# Machine-learning estimates for known or invented materials (not calculations)

LiBe<sub>3</sub>MgO<sub>6</sub> (R-3c)
functional: ML-DFT (r2SCAN)
bulk modulus: 140 GPa

Cs2CdAsS4 (Pnna)
functional: ML-DFT (r2SCAN)
bulk modulus: 15.9 GPa

YRhCo<sub>2</sub> (P4/mmm)
functional: ML-DFT (r2SCAN)
bulk modulus: 127 GPa

HfTeSe (P3m1)
functional: ML-r2SCAN+D4
bulk modulus: 27.4 GPa

KNaCaTaAs<sub>3</sub> (Pnma)
functional: ML-DFT (r2SCAN)
bulk modulus: 30.4 GPa

Li<sub>10</sub>Pa<sub>2</sub>As<sub>3</sub>N<sub>5</sub>O<sub>10</sub> (P1)
functional: ML-DFT (r2SCAN)
bulk modulus: 89 GPa

NiIrGa<sub>2</sub> (P4/mmm)
functional: ML-DFT-PBEsol
bulk modulus: 212 GPa

Ca<sub>3</sub>Al<sub>3</sub>Ga<sub>7</sub>Sb<sub>4</sub>As<sub>8</sub> (P-1)
functional: ML-r2SCAN+rVV10
bulk modulus: 59 GPa